## Au₂Ga/GaN(000-1) Schottky junction
ML-DFT (r2SCAN) results
interfacial energy per unit area (γ_int): 0.95 J/m^2

## PdAs₂/ZnS(110) Schottky junction
ML-DFT (r2SCAN) results
interfacial energy per unit area (γ_int): 1.22 J/m^2

## LaS/InAs(110) Schottky junction
ML-DFT (r2SCAN) results
interfacial energy per unit area (γ_int): 0.40 J/m^2

## PdGa5 on Ge(111)
ML-DFT (r2SCAN) results
interfacial energy per unit area (γ_int): 0.42 J/m^2

## Sr/GaN(10-10) Schottky junction
ML-DFT (r2SCAN) results
interfacial energy per unit area (γ_int): 0.22 J/m^2

## Au3In on AlN(0001)
ML-DFT (r2SCAN) results
interfacial energy per unit area (γ_int): 1.57 J/m^2

## PtGe/ZnO(0001) Schottky junction
ML-DFT (r2SCAN) results
interfacial energy per unit area (γ_int): 1.20 J/m^2

## Ag₃Sn/ZnS(001) Schottky junction
ML-DFT (r2SCAN) results
interfacial energy per unit area (γ_int): 0.72 J/m^2

## TiAl₂/AlGaAs₂(110) Schottky junction
ML-DFT (r2SCAN) results
interfacial energy per unit area (γ_int): 1.04 J/m^2

## HfPd3 on InGaAs2(110)
ML-DFT (r2SCAN) results
interfacial energy per unit area (γ_int): 1.04 J/m^2

## ErS on ZnO(000-1)
ML-DFT (r2SCAN) results
interfacial energy per unit area (γ_int): -3.27 J/m^2

## VP/AlGaN₂(10-10) Schottky junction
ML-DFT (r2SCAN) results
interfacial energy per unit area (γ_int): 2.07 J/m^2

## SrSi/CdZnTe₂(110) Schottky junction
ML-DFT (r2SCAN) results
interfacial energy per unit area (γ_int): -0.99 J/m^2

## Ta₂B/diamond(110) Schottky junction
ML-DFT (r2SCAN) results
interfacial energy per unit area (γ_int): 4.01 J/m^2

## Hf₅Sn₃/GaN(0001) Schottky junction
ML-DFT (r2SCAN) results
interfacial energy per unit area (γ_int): 0.12 J/m^2

## Re/CdS(0001) Schottky junction
ML-DFT (r2SCAN) results
interfacial energy per unit area (γ_int): 1.08 J/m^2

## TiC/GaN(0001) Schottky junction
ML-DFT (r2SCAN) results
interfacial energy per unit area (γ_int): -0.69 J/m^2

## YCu₂/AlN(10-10) Schottky junction
ML-DFT (r2SCAN) results
interfacial energy per unit area (γ_int): 1.29 J/m^2

## ZrH/CdTe(110) Schottky junction
ML-DFT (r2SCAN) results
interfacial energy per unit area (γ_int): 0.16 J/m^2

## RuO₂/6H-SiC(0001) Schottky junction
ML-DFT (r2SCAN) results
interfacial energy per unit area (γ_int): -3.59 J/m^2

## Fe/BeTe(110) Schottky junction
ML-DFT (r2SCAN) results
interfacial energy per unit area (γ_int): 3.59 J/m^2

## ErAs/CdZnTe₂(110) Schottky junction
ML-DFT (r2SCAN) results
interfacial energy per unit area (γ_int): 0.30 J/m^2

## V/3C-SiC(100) Schottky junction
ML-DFT (r2SCAN) results
interfacial energy per unit area (γ_int): 1.16 J/m^2

## Mo₂N/Si(100) Schottky junction
ML-DFT (r2SCAN) results
interfacial energy per unit area (γ_int): 1.05 J/m^2